# Learned estimates of DFT results for materials that may not exist (not simulated directly)

Calculations on the (101) surface plane of T2-phase Nb₅GeB₂ with ML-r2SCAN yield a surface formation energy of 2.9 J m⁻². With ML-r2SCAN, we obtain for amorphous Ni₀.₃₅Se₀.₆₅ (remark: a learned potential made the glass) a static dielectric constant of 14. Calculations on TlBr₂ (Pnna) with ML-r²SCAN+rVV10 yield a G-modulus of 5 GPa. With ML-r²SCAN+rVV10 with HSE06 band edges, we obtain for Pnma Cd2GeAs4(100) on R-3m Ba3V2O8(0001) a VBO (Cd₂GeAs₄ relative to Ba₃V₂O₈) of 1.7 eV. Calculations on the (110) surface plane of La₂Fe₃Ni₄ (Cmcm) with ML-r2SCAN yield a surface formation energy of 1.4 J m⁻². Calculations on B₁₆YNi₇Ir₈O₄₈ (P1̄) with ML-r²SCAN+U yield a G-modulus of 82 GPa. Calculations on a missing selenium atom (V_Se) in TlLuSe₂ (R3̄m) with ML-DD-RSH-CAM (remark: further charges may be stable) yield a trap level E_t − E_v (0/+1) of 0.8 eV. With ML-r²SCAN+rVV10, we obtain for CuAu (101) on an Al-terminated LiAlO₂ (101) (γ-LiAlO2 type) substrate (remark: this method failed a lab check) an interface separation energy of 1.2 J m⁻². With ML-r²SCAN+rVV10, we obtain for amorphous In₀.₀₅Ge₀.₃₄Se₀.₆₁ (remark: a learned potential made the glass) a formation energy of -0.2 eV/atom. With ML-r2SCAN, we obtain for ScCu₄Ag (F4̄3m) an intraband plasma frequency of 4.1 eV. With ML-r2SCAN, we obtain for S in Pd at 450 K a GB segregation free energy of -1.1 eV. Calculations on AgC4N2H4Cl2 (P212121) with ML-r²SCAN+rVV10 yield a compression modulus of 21 GPa.